1. hexagonal Sr6Zn4Si5Ni3Ag18 (space group P-6, #174): ML-r²SCAN elastic modulus 71 GPa